These calculated values have been blurred a little, so none is exact.

In the case of O as an interstitial at the interface of Ge on Si(110) (1.59×10¹⁴ per cm²), the segregation energy (from the interior of Si) from approximate HSE06 is about 0.0 eV.
Turning to In in place of Ge at the interface of GaAs on Ge(110) (1.46×10¹⁴ per cm²), the approximate HSE06 segregation energy (from the interior of Ge) amounts to about -0.2 eV.
For the Ge/Si(110) heterojunction with O incorporated interstitially at the interface (1.59×10¹⁴ per cm²), approximate HSE06 gives the segregation energy (from the interior of Si) as -0.04 eV.
Entry for an interfacial Al_Ge or Al_Si defect in the Si₀.₅Ge₀.₅/Si(001) heterostructure (1.69×10¹⁴ per cm²) (remark: the alloy is an ordered stand-in): approximate r2SCAN segregation energy (from the interior of Si0.5Ge0.5) = 0.01 eV.
What does approximate HSE06 give for the segregation energy (from the interior of In0.5Ga0.5P) of Sc substituting for Ga or In at the In₀.₅Ga₀.₅P/GaAs(001) interface (1.56×10¹⁴ per cm²)? 0.1 eV.
System: Si in place of Al, Ga or In at the interface of In0.5Al0.5P on In0.5Ga0.5P(001) (1.55×10¹⁴ per cm²); functional: approximate HSE06; segregation energy (from the interior of In0.5Al0.5P): -0.2 eV.
Turning to Te_Ge at the GaAs/Ge(001) heterointerface (1.55×10¹⁴ per cm²), the approximate HSE06 segregation energy (from the interior of Ge) amounts to -0.21 eV.
Approximate HSE06 puts the segregation energy (from the interior of AlAs) for the AlAs/GaAs(001) heterojunction with an interfacial F interstitial (1.56×10¹⁴ per cm²) at -0.1 eV.
The approximate r2SCAN functional places the segregation energy (from the interior of In0.5Ga0.5As) for the In₀.₅Al₀.₅As/In₀.₅Ga₀.₅As(001) heterojunction with an interfacial S_As defect (1.44×10¹⁴ per cm²) at about 0.0 eV.
Note that the approximate HSE06 segregation energy (from the interior of Si) for an interfacial Zn_Ge or Zn_Si defect in the Si₀.₅Ge₀.₅/Si(110) heterostructure (1.19×10¹⁴ per cm²) (remark: the alloy is an ordered stand-in) is about -0.49 eV.
Result for Sb substituting for As or P at the In₀.₅Al₀.₅As/InP(001) interface (0.72×10¹⁴ per cm²), approximate r2SCAN level, segregation energy (from the interior of InP): about 0.02 eV.
Property: segregation energy (from the interior of GaN); system: Zn in place of Al or Ga at the interface of AlN on GaN(0001) (2.85×10¹⁴ per cm²); approximate r2SCAN value: about -0.06 eV.
The approximate r2SCAN number for the segregation energy (from the interior of In0.5Ga0.5As) of the In₀.₅Al₀.₅As/In₀.₅Ga₀.₅As(001) heterojunction with an interfacial F interstitial (1.44×10¹⁴ per cm²) is about -0.72 eV.
